Learned estimates of DFT results (not first-principles results):

Sb2O3 (antimony trioxide) [Cmcm]; ML-r2SCAN+U; 12 component of the elastic stiffness tensor in Voigt notation: 12 GPa
CaLaSn5Rh3 [P4/mmm]; ML-r²SCAN; 12 component of the elastic stiffness tensor in Voigt notation: 58 GPa
HfZrGeN [P-6m2]; ML-r²SCAN; 12 component of the elastic stiffness tensor in Voigt notation: 124 GPa
LaIrMnC2 [I-4m2]; ML-r²SCAN; 12 component of the elastic stiffness tensor in Voigt notation: 130 GPa
MnSiPt [P21/m]; ML-r²SCAN; 12 component of the elastic stiffness tensor in Voigt notation: 112 GPa
Pd6CuBi [I4/mmm]; ML-r²SCAN; 12 component of the elastic stiffness tensor in Voigt notation: 126 GPa
LaHf4ScFe3Co3 [C2/m]; ML-r²SCAN; 12 component of the elastic stiffness tensor in Voigt notation: 65 GPa
Mg6HgPd6Au18 [Pmm2]; ML-r²SCAN; 12 component of the elastic stiffness tensor in Voigt notation: 113 GPa
SrLa2SiB12Rh24 [P4/mmm]; ML-r²SCAN; 12 component of the elastic stiffness tensor in Voigt notation: 153 GPa
La3Cu3Zn [Cmcm]; ML-r²SCAN; 12 component of the elastic stiffness tensor in Voigt notation: 48 GPa
NbNiIrO6 [P42nm]; ML-r2SCAN+U; 12 component of the elastic stiffness tensor in Voigt notation: 191 GPa
YbRhAs4 [Pmma]; ML-r²SCAN; 12 component of the elastic stiffness tensor in Voigt notation: 56 GPa
MgFeAu6 [P4/mmm]; ML-r²SCAN; 12 component of the elastic stiffness tensor in Voigt notation: 122 GPa
FrPdF6 [P-1]; ML-r²SCAN; 12 component of the elastic stiffness tensor in Voigt notation: 16 GPa
SrMg4Ag4 [I4/m]; ML-r²SCAN; 12 component of the elastic stiffness tensor in Voigt notation: 40 GPa
SrNiGe4O10 [Pmna]; ML-r²SCAN; 12 component of the elastic stiffness tensor in Voigt notation: 68 GPa
NdIr3 [R-3m]; ML-r²SCAN; 12 component of the elastic stiffness tensor in Voigt notation: 187 GPa
Sb2OTe2 [C2/m]; ML-r2SCAN+rVV10; 12 component of the elastic stiffness tensor in Voigt notation: 15 GPa
ZnSnO [P1]; ML-r2SCAN+rVV10; 12 component of the elastic stiffness tensor in Voigt notation: 36 GPa
La4Ga2Fe3P2Pd4 [Cm]; ML-r²SCAN; 12 component of the elastic stiffness tensor in Voigt notation: 67 GPa
Hf3CuAg2Au6 [P4/mbm]; ML-r²SCAN; 12 component of the elastic stiffness tensor in Voigt notation: 136 GPa
Ti3MnV8O23 [P-1]; ML-r2SCAN+U; 12 component of the elastic stiffness tensor in Voigt notation: 95 GPa
MgZn3Se4 [I-42m]; ML-r²SCAN; 12 component of the elastic stiffness tensor in Voigt notation: 51 GPa
GeSeF2 [Pnna]; ML-r2SCAN+rVV10; 12 component of the elastic stiffness tensor in Voigt notation: 8 GPa